YAu2Si in Pnma, (110) surface
functional: ML-r²SCAN
surface formation energy: 1.10 J/m²

ZrSi on ZnSe(110)
functional: ML-r²SCAN
interfacial energy γ: 0.20 J/m²

NiSn(101) surface in P4/mmm
functional: ML-r²SCAN
work function: 4.51 eV

Al2Au10Cu5Mn in Pmmm
functional: ML-r²SCAN
incompressibility: 147 GPa

Rh(111)/Mo2C(110) (ζ-Fe2N type) stack
functional: ML-r²SCAN+rVV10
remark: this method failed a lab check
interfacial work of separation: 4.69 J/m²

Tm2Sn2O7 in Fd-3m, O migration by the vacancy mechanism, charge: -2, path: the easiest
functional: ML-HSE06 on a learned potential's paths
migration energy: 0.76 eV

Ti3Ru/amorphous HfO2, with 7 interfacial O atoms per nm²
functional: ML-r²SCAN
remark: a learned potential made the glass; this method failed a lab check
gate electrode EWF: 3.65 eV

amorphous Ga2O3-SnO2 (33.3 mol% SnO2, balance Ga2O3)
functional: ML-r²SCAN+rVV10
remark: a learned potential made the glass
Young's modulus: 126 GPa

BiSiTe3 in R-3
functional: ML-r²SCAN
electronic dielectric constant: 13.1

amorphous B59Si22P19 oxide
functional: ML-r²SCAN with HSE06's shift
remark: a learned potential made the glass; this method failed a lab check
estimated Eg (Tauc): 7.79 eV

Nb2NS2 bilayer
functional: ML-r²SCAN+rVV10
remark: this method failed a lab check
work of adhesion: 0.369 J/m²

amorphous Al0.8Si0.2N1.07 on Si3Ge
functional: ML-r²SCAN with hybrid band edges
remark: a learned potential made the glass; this method failed a lab check
conduction band offset (insulator relative to the semiconductor): 1.23 eV

Bi24Ga7O48Sc in Cm, Ga_i diffusion, ion charge: 1, path: the easiest
functional: ML-HSE06 on a learned potential's paths
migration energy: 0.94 eV

amorphous HfO2-doped La2O3 (7.7 mol% HfO2)
functional: ML-r²SCAN
remark: a learned potential made the glass
static dielectric constant: 26.6

Cu(Cr) alloy at 450 K
functional: ML-r²SCAN
Gibbs energy of GB segregation: -0.31 eV

amorphous Ti0.43Si0.41Mg0.16O1.23N0.41
functional: ML-HSE06
remark: a learned potential made the glass
estimated band gap including tail states: 3.16 eV

R3m NiS(02-21) on Fm-3m MgO(100)
functional: ML-r²SCAN+rVV10 with HSE06 band edges
remark: this method failed a lab check
n-type SBH: 4.71 eV

monolayer ZrS2 on 1T-TaS2
functional: ML-r²SCAN+rVV10
unrelaxed work of separation W_sep: 0.25 J/m²

amorphous Si48Ti43Ta9 oxide
functional: ML-r²SCAN
remark: a learned potential made the glass
ΔE_form: -2.93 eV atom⁻¹

Al5Ni2Pt(101) surface in Immm
functional: an ML model of the study of adsorption in HSE06+D4 (starting from r²SCAN's structures)
adsorption energy E_ads of HCOO calculated using HSE06 with the D4 dispersion correction: -2.74 eV

As2Hf2IrRh in Pm
functional: ML-r²SCAN
effective mass (holes): 0.40 mₑ

amorphous Se32Te31Ga15Ge14As8
functional: ML-HSE06
remark: a learned potential made the glass
estimated E_gap (excl. tail states): 1.66 eV

Ti(Tc) alloy at 400 K
functional: ML-r²SCAN
Gibbs energy of GB segregation: -0.43 eV

Pa-3 SrN2O6(100) on P42/nmc ZrO2(001)
functional: ML-r²SCAN+rVV10 with HSE06 band edges
hole barrier from the film into the substrate: -0.63 eV

Al3TiZr2 in R-3m
functional: ML-r²SCAN+rVV10
estimated electronic band gap: 0.00 eV

AgCuS3Zr in Cmcm, Ag_Cu, in the growth environment that most promotes this defect
functional: ML-r²SCAN with HSE06 band edges
remark: further charges may be stable
defect formation energy E^f for a mid-gap Fermi level: 0.42 eV

AgAlF6Tl in Pnma
functional: ML-HSE06
estimated electronic band gap: 1.96 eV

amorphous Te50Ge34Sb16
functional: ML-HSE06
remark: a learned potential made the glass
estimated E_gap (excl. tail states): 1.19 eV

Mg(0001)/BaF2(110) (fluorite type) stack
functional: ML-r²SCAN+rVV10
remark: this method failed a lab check
interfacial work of separation: 0.40 J/m²

Mn3Rh(001) surface in P4/nmm
functional: ML-r²SCAN
work function: 3.92 eV

BaO4Te in Pbcn, neutral V_O, in the oxygen-rich limit
functional: ML-r²SCAN
formation energy E_f: 1.98 eV

Ga2O5Zn2 in C2/c, at T = 300 K
functional: ML-r²SCAN
κ_lat without phonon-isotope scattering: 11.3 W m⁻¹ K⁻¹